Approximate values from a learned model (not first-principles results).

Calculations on Im-3m Cr(110) on Cmcm BaZnOS(010) with ML-r²SCAN+rVV10 (remark: this method failed a lab check) yield a work per unit area to separate the interface into two free surfaces of 1.48 J/m2. Calculations on PdCu3 (100) (Pm-3m)/Ta (110) (Im-3m), fit 3 with ML-r²SCAN+rVV10 (remark: this method failed a lab check) yield a work per unit area to separate the interface into two free surfaces of 4.50 J/m2. Calculations on AuZn (111) (Pm-3m)/La2O2Se (0001) (P-3m1) with ML-r²SCAN+rVV10 (remark: this method failed a lab check) yield a work per unit area to separate the interface into two free surfaces of 1.15 J/m2. With ML-r²SCAN+rVV10, we obtain for Na (110) (Im-3m)/Nb2Se (100) (C2/m) (remark: this method failed a lab check) a work per unit area to separate the interface into two free surfaces of 0.97 J/m2.